Approximate values from a learned model for possibly hypothetical materials (not simulated directly)

ML-DFT (r2SCAN) predicts that BaYFe4O7 (P21) (remark: without LO-TO splitting) has a highest optical phonon frequency at Γ of 669 cm⁻¹.
ML-DFT (r2SCAN) gives monoclinic SrO2 (strontium peroxide) (C2/c, monoclinic) (remark: without LO-TO splitting) a highest optical phonon frequency at Γ of 893 cm⁻¹.
ML-DFT (r2SCAN) predicts that trigonal In4 O9 Sc2 (P-3c1, trigonal) (remark: without LO-TO splitting) has a highest optical phonon frequency at Γ of 656 cm⁻¹.
ML-r2SCAN+rVV10 predicts that orthorhombic Ba1 Be2 Se3 (I212121, orthorhombic) (remark: without LO-TO splitting) has a highest optical phonon frequency at Γ of 552 cm⁻¹.
ML-r2SCAN+rVV10 predicts that orthorhombic BaTeO3 (barium tellurite) (Pnma, orthorhombic) (remark: without LO-TO splitting) has a highest optical phonon frequency at Γ of 759 cm⁻¹.
ML-r2SCAN+rVV10 gives monoclinic Mn1 P1 Se1 Te2 (C2/m, monoclinic) (remark: without LO-TO splitting) a highest optical phonon frequency at Γ of 452 cm⁻¹.
ML-r2SCAN+U gives monoclinic Bi3 Cu1 O5 (P21/m, monoclinic) (remark: without LO-TO splitting) a highest optical phonon frequency at Γ of 620 cm⁻¹.
ML-DFT (r2SCAN) gives Li2La2SeO8 (Cmc21) (remark: without LO-TO splitting) a highest optical phonon frequency at Γ of 895 cm⁻¹.
ML-DFT (r2SCAN) gives tetragonal Al2 Se1 Sn1 (I-42d, tetragonal) (remark: without LO-TO splitting) a highest optical phonon frequency at Γ of 359 cm⁻¹.
ML-DFT (r2SCAN) predicts that cubic Er1 O6 Ra2 Ru1 (Fm-3m, cubic) (remark: without LO-TO splitting) has a highest optical phonon frequency at Γ of 743 cm⁻¹.
ML-DFT (r2SCAN) predicts that cubic CoAs3 (cobalt triarsenide) (Im-3, cubic) (remark: without LO-TO splitting) has a highest optical phonon frequency at Γ of 316 cm⁻¹.
ML-r2SCAN+rVV10 predicts that Bi2SeS2 (R-3m) (remark: without LO-TO splitting) has a highest optical phonon frequency at Γ of 251 cm⁻¹.
ML-r2SCAN+rVV10 gives rhombohedral Bi1 Cu1 F6 (R-3, rhombohedral) (remark: without LO-TO splitting) a highest optical phonon frequency at Γ of 510 cm⁻¹.
ML-DFT (r2SCAN) gives trigonal Ge3 O25 P6 Si2 (P-31c, trigonal) (remark: without LO-TO splitting) a highest optical phonon frequency at Γ of 1331 cm⁻¹.
ML-r2SCAN0 gives hexagonal CsAlF4 (cesium tetrafluoroaluminate) (P-62m, hexagonal) (remark: without LO-TO splitting) a highest optical phonon frequency at Γ of 715 cm⁻¹.
ML-DFT (r2SCAN) predicts that Ti2NiRuSb2 (I-42d) (remark: without LO-TO splitting) has a highest optical phonon frequency at Γ of 271 cm⁻¹.